Q: What does ML-r²SCAN+rVV10 with HSE06 band edges give for BaSrTi2O6(100) [I4mm] [perovskite (110)] with a WSi2(101) [I4/mmm] overlayer (remark: this method failed a lab check)?
A: The electron barrier is 0.04 eV.

Task: estimate the ML-r²SCAN+rVV10 with HSE06 band edges result for Im-3m Mo(110) on R-3m LaCuO2(11-20), fit 3 (remark: this method failed a lab check).
Answer: electron barrier 1.21 eV

Q: What does ML-r²SCAN+rVV10 with HSE06 band edges give for K2O(111) [Fm-3m] with a CuAl(10-1) [C2/m] overlayer (remark: this method failed a lab check)?
A: The electron barrier is 1.91 eV.

Q: What does ML-r²SCAN+rVV10 with HSE06 band edges give for P63/mmc TiSe(10-10) on I41/a BaAu2O4(100) (remark: this method failed a lab check)?
A: The electron barrier is 0.98 eV.